Q: What does ML-r2SCAN with HSE06 band edges give for the interface between NbNi3 and AlSb(001) (remark: this method failed a lab check)?
A: The Φ_Bn is 1.0 eV.

Q: What does ML-r2SCAN with HSE06 band edges give for the interface between YIr and AlGaN2(10-10) (remark: this method failed a lab check)?
A: The Φ_Bn is 1.8 eV.

Task: estimate the ML-r2SCAN with HSE06 band edges result for the interface between ScAu and ZnSe(001) (remark: this method failed a lab check).
Answer: Φ_Bn 0.6 eV

Q: What does ML-r2SCAN with HSE06 band edges give for the interface between ScGa and CdSe(0001) (remark: this method failed a lab check)?
A: The Φ_Bn is -0.6 eV.

Task: estimate the ML-r2SCAN with HSE06 band edges result for the interface between Ti2AlN and Ga2AsP(110) (remark: this method failed a lab check).
Answer: Φ_Bn 0.8 eV

Q: What does ML-r2SCAN with HSE06 band edges give for the interface between Mo2S3 and O-terminated diamond(111) (remark: this method failed a lab check)?
A: The Φ_Bn is 3.5 eV.

Task: estimate the ML-r2SCAN with HSE06 band edges result for the interface between ScB12 and β-Ga2O3(100) (remark: this method failed a lab check).
Answer: Φ_Bn 0.1 eV

Task: estimate the ML-r2SCAN with HSE06 band edges result for the interface between V2C and diamond(111) (remark: this method failed a lab check).
Answer: Φ_Bn 4.1 eV

Q: What does ML-r2SCAN with HSE06 band edges give for the interface between RhSb and ZnO(000-1) (remark: this method failed a lab check)?
A: The Φ_Bn is 0.7 eV.

Q: What does ML-r2SCAN with HSE06 band edges give for the interface between PtBi2 and SiGe(110) (remark: this method failed a lab check)?
A: The Φ_Bn is 0.8 eV.

Q: What does ML-r2SCAN with HSE06 band edges give for the interface between LaGa2 and Si(110) (remark: this method failed a lab check)?
A: The Φ_Bn is 0.5 eV.

Q: What does ML-r2SCAN with HSE06 band edges give for the interface between RhO2 and 6H-SiC(000-1) (remark: this method failed a lab check)?
A: The Φ_Bn is 2.0 eV.

Task: estimate the ML-r2SCAN with HSE06 band edges result for the interface between TaNi2 and AlP(110) (remark: this method failed a lab check).
Answer: Φ_Bn 0.7 eV

Q: What does ML-r2SCAN with HSE06 band edges give for NbB2 on H-terminated diamond(111) (remark: this method failed a lab check)?
A: The Φ_Bn is 4.7 eV.

Task: estimate the ML-r2SCAN with HSE06 band edges result for the interface between Pt3In and diamond(110) (remark: this method failed a lab check).
Answer: Φ_Bn 4.1 eV

Task: estimate the ML-r2SCAN with HSE06 band edges result for the interface between Y5Si3 and ZnS(001) (remark: this method failed a lab check).
Answer: Φ_Bn 0.8 eV